Values estimated by a neural network for real and hypothetical materials (not calculations)

Compound  Symmetry  Case  Method  Remark  Result
BaSi6N8  Imm2  C on N's site  ML-r2SCAN with HSE06 band edges  further charges may be stable  trap level E_t − E_v (-/0) 1.68 eV
Rb2Te3  Pnma, orthorhombic  -  ML-r2SCAN and r2SCAN+rVV10  -  static dielectric constant 10.9
Cu5Ta3O10  C2/m, monoclinic  O vacancy, growth conditions giving the lowest defect formation energy  ML-r2SCAN with HSE06 band edges  further charges may be stable  formation energy with the Fermi level at midgap 3.25 eV
terbium oxyselenide  P-3m1, trigonal  300 K  ML-r2SCAN meta-GGA  -  monoisotopic lattice thermal conductivity 15.8 W m-1 K-1
K2Ce(PO4)2  I4_1/amd, tetragonal  -  ML-HSE06 hybrid DFT  -  estimated bandgap 3.13 eV
orthorhombic Na2PtO2(001) deposited on tetragonal Ba4As2O(001), lattice match 2  -  -  ML-r2SCAN+rVV10 with HSE06 band edges  -  VBO (Na2PtO2 relative to Ba4As2O) -1.26 eV
Sr8PtIn2  C2/m  -  ML-r2SCAN meta-GGA  -  G 10.8 GPa
CuInSiS4  I-4  Si and Cu on each other's sites, charge: 0  ML-r2SCAN+rVV10  -  site-exchange energy for two neighboring atoms 2.77 eV
TlAl7Ge8O28  P1, triclinic  -  ML-HSE06 hybrid DFT  -  ΔH_f -2.19 eV per atom
NbS4I  C2/c, monoclinic  -  ML-r2SCAN+rVV10  -  bulk modulus B_0 21.2 GPa
Ta4Si  P21/m  -  ML-r2SCAN meta-GGA  without LO-TO splitting  ω_max(Γ) 357 cm⁻¹
Na3HoBr6  R3, rhombohedral  (11-23) slab, from the bulk band edges  ML-HSE06 hybrid DFT  4f levels left out  E_vac − E_VBM 7.96 eV
Nd3BiO6  R-3, rhombohedral  -  ML-r2SCAN meta-GGA  -  m_e* 2.35 m₀
a-SiHfAlON (37.9 at.% Si, 1.6 at.% Hf, 1.6 at.% Al, 13.5 at.% O and 45.3 at.% N)  -  -  ML-r2SCAN meta-GGA  a learned potential made the glass  static k value 8.2
Na4RuO4  P-1, triclinic  -  ML-r2SCAN meta-GGA  -  estimated bandgap 0.64 eV
Cu(001) on BaWO4(001) (scheelite structure)  -  -  ML-r2SCAN+rVV10  this method failed a lab check  interfacial cleavage energy 0.63 J m⁻²
CaAmInO4  I4mm, tetragonal  -  ML-HSE06 hybrid DFT  -  estimated bandgap 2.52 eV
amorphous Sb30Ga26In24Zn20 oxide  -  -  ML-r2SCAN+rVV10  a learned potential made the glass  mass density 6.07 g/cc
W2OS3  Pm, monoclinic  S on the O site, growth conditions giving the lowest defect formation energy  ML-r2SCAN+rVV10 with HSE06 band edges  further charges may be stable  formation energy with the Fermi level at midgap 0.44 eV
amorphous lanthanum titanium tantalum barium oxide (La0.53Ti0.35Ta0.09Ba0.03O1.75)  -  -  ML-r2SCAN+rVV10  a learned potential made the glass  formation energy per atom (E_form) -3.59 eV per atom
MgAlHgTe7S6  I222  at 300 K  ML-r2SCAN+rVV10  -  monoisotopic lattice thermal conductivity 0.47 W m-1 K-1
Ba2Y2O5  C2/m, monoclinic  -  ML-r2SCAN meta-GGA  -  static dielectric constant 16.8
Rb4NpO5  I4, tetragonal  (110) slab, from the bulk band edges  ML-HSE06 hybrid DFT  -  E_vac − E_VBM 3.85 eV
TcFe8  Fmmm, orthorhombic  (012) slab  ML-DFT (PBEsol)  -  surface energy 3.29 J m⁻²